Read every value below as a machine-learned estimate of what the stated method would give, not as a calculation or measurement. Some random noise has been added.

For a system consisting of Re on Ge's site next to interstitial Zr in diamond-cubic Ge (Fd-3m), the ML-hybrid DFT (HSE06) binding energy Eb (> 0 is attractive) for neutral defects is 2.0 eV.
We consider the (Sb$_{Ge}$–Nb$_{i}$) defect complex in zincblende Si$_{0.5}$Ge$_{0.5}$ (#216, compositionally ordered alloy), for which the ML-hybrid DFT (HSE06) association energy (neutral defects, > 0 is attractive) is 0.64 eV.
ML-hybrid DFT (HSE06) predicts the interstitial trapping energy for an extra tungsten atom between lattice sites trapped by a complex of one vacancy and four Sb on adjoining lattice sites in elemental silicon-I (remark: all defects neutral) to be 0.9 eV.
Next is interstitial Cu next to interstitial Zr in zinc-blende SiGe (F-43m, an ordered alloy), where ML-hybrid DFT (HSE06) puts the association energy (neutral defects, energy released on pairing) at about 0.81 eV.
The short answer is that the ML-hybrid DFT (HSE06) capture energy (drop in energy on adding one neutral interstitial to the neutral cluster) for an interstitial tungsten atom bound to a monovacancy with three Ga substituted in its first shell in Ge is 2.8 eV.
[ML-hybrid DFT (HSE06)] The binding energy for neutral defects (energy released on pairing) for Si on Ge's site next to Y on Ge's site in diamond-cubic Ge (Fd-3m) is 0.44 eV.
For the Bi_Si–Pt_i pair in zinc-blende Si0.5Ge0.5 (modeled as an ordered alloy), the binding energy (positive if they attract) (between neutral defects) expected from ML-hybrid DFT (HSE06) is 1.1 eV.
Using ML-hybrid DFT (HSE06), we find that the binding energy (positive if they attract) (between neutral defects) for a defect pair of a palladium interstitial and a tantalum-on-silicon substitution in zinc-blende Si0.5Ge0.5 (an ordered alloy) is 1.54 eV.
Result for a nearest-neighbor Na_Si–Cu_Si pair in zinc-blende SiGe (#216, ordered alloy), ML-hybrid DFT (HSE06) level, pairing energy for neutral pair from neutral constituents (> 0 is attractive): 0.8 eV.
For a vanadium interstitial neighboring a substitutional lithium impurity in Si, the ML-hybrid DFT (HSE06) E_bind (neutral defects, positive means attraction) is 2.7 eV.
